At the ML-DFT (r2SCAN) level, HfAl12Zn3 (Im-3m) shows a shear modulus μ of 35.6 GPa.
At the ML-r2SCAN+D3 level, non-crystalline germanium-arsenic-sulfur (53 at.% Ge, 12 at.% As and 35 at.% S) (remark: a learned potential made the glass) shows a form. energy of -0.06 eV atom⁻¹.
At the ML-DFT (r2SCAN) level, Dy3Cu3Ir9Rh (C2/m) shows a ΔH_f of -0.49 eV atom⁻¹.
According to ML-r2SCAN on a learned potential's paths, O migration by the interstitial mechanism in SrGd2O4 (Cmcm) (charge: -2, path: the easiest) has a migration energy barrier of 0.50 eV.